Values estimated by a neural network for known or invented materials (not simulated directly)

We ran ML-r2SCAN on Ge12IrIn3 [P4/mmm] and found that its states at the Fermi level is 0.35 per eV per atom.
When W<sub>2</sub>MoSiB<sub>4</sub> [Pmm2, no. 25] is calculated with ML-r2SCAN, the states at the Fermi level is 0.28 per eV per atom.
We ran ML-r2SCAN on the silver iridium sulfide AgIr<sub>5</sub>S<sub>8</sub> [F-43m, no. 216] and found that its states at the Fermi level is 0.41 per eV per atom.
We ran ML-r2SCAN on CsPtIn<sub>5</sub> intermetallic [P4/mmm, no. 123] and found that its states at the Fermi level is 0.37 per eV per atom.